Approximate values: calculated results with some random noise added.

Approximate PBE0 puts the binding energy (positive if they attract) (In_Ga(0) + H_i(+1) → In_Ga–H_i(+1)) for In on Ga's site next to interstitial H in β-Ga2O3 (C2/m) at -0.05 eV.
With exchange and correlation described by approximate r2SCAN+rVV10, the unrelaxed work of separation for ML GeSe on a MoSi2(110) electrode is about 1.27 J/m².
The predicted migration barrier (in all three dimensions) for vanadium migration by the vacancy mechanism in Ti (P63/mmc, hcp, on Ti's site, paired with a vacancy of Ti) (remark: The search reached its limit of time before it had tried every likely hop, so a lower path is likelier than usual), using approximate r2SCAN, is 0.69 eV.
For substitutional Sb on Ge or Si sites at the Si0.75Ge0.25/Si(001) interface (sheet concentration of 1.69×10¹⁴ atoms/cm²) (remark: the alloy is an ordered stand-in), the segregation energy (from the interior of Si0.75Ge0.25) expected from approximate r2SCAN is 0.0 eV.
Checked the approximate r2SCAN (VASP, relaxed, k points: 4) segregation energy from the bulk for P substituting for Si in plane 3 (site 1, 4 Si neighbors) at the a-Co0.50Si0.50/Si interface, sample 3 and got about -0.60 eV.
If you need the transition level above valence band (+3/+2) for substitutional La on the Al site next to H at an interstitial site in corundum (aluminum(III) oxide) (remark: the host may rearrange around La_Al–H_i(+3)), approximate HSE06 gives -0.09 eV.
Based on approximate r2SCAN+rVV10, the unrelaxed work of separation for ML MoTe2 on an AuAl2(111) electrode is estimated at 0.97 J/m².
For a substitutional Bi atom next to a substitutional P atom in elemental silicon-I, the lowest energy found relative to the nearest pair (charge +2, 4.52 Å apart) expected from approximate r2SCAN is -0.11 eV.
For the hole barrier from the lower sheet into the upper for the PtSe2/BiClTe vdW heterojunction (remark: this method failed a lab check: barrier for holes), the approximate r2SCAN+rVV10 with HSE06 band edges value is -0.29 eV.
Approximate PBE0 puts the transition level above valence band (-2/-4) for C on O's site next to C on O's site in α-quartz SiO2 (P3221) (remark: C_O–C_O(-2) has rearranged away from the named sites; C_O–C_O(-4) may not be converged) at about 8.10 eV.
Note that the approximate r2SCAN+rVV10 with HSE06 band edges hole barrier from the lower sheet into the upper for the Mo0.25W0.75Se2/MoSeS vdW heterojunction (remark: this method failed a lab check: barrier for holes) is about -1.23 eV.
We report the approximate HSE06 metastable transition level below conduction band (+3/+2) for a vacancy of O next to a vacancy of O in theta-Al2O3 (C2/m) as about 4.44 eV.
In the approximate r2SCAN description of substitutional Ca on the Al site next to substitutional F on the O site in alpha-aluminum(III) oxide (R-3c), the lowest energy found relative to the nearest pair (charge 0, 3.43 Å apart) is 0.49 eV.
Approximate r2SCAN puts the upper bound on the migration barrier (in all three dimensions) for Ni interstitial migration in hafnium(IV) oxide (P21/c, monoclinic, q = 0) at 3.4 eV.
For the shift of the band offsets (Al0.25Ga0.75As less GaAs) for scandium sitting on aluminum or gallium sites where the Al0.25Ga0.75As layer meets the underlying GaAs(001) (sheet concentration of 1.56×10¹⁴ atoms/cm²), the approximate HSE06 value is 0.01 eV.
Approximate HSE06 energy relative to the main interface site (in place of N, in the interior of GaN) for As replacing N at the interface between Al0.25Ga0.75N and the GaN(0001) substrate (sheet concentration of 2.85×10¹⁴ atoms/cm²): 0.07 eV.
